# Learned estimates of DFT results for known or invented materials (not simulated directly)

Compound; Symmetry; Theory; Bulk modulus B [GPa]
Pd2Sr; P6_3/mmc; ML-DFT (r2SCAN); 89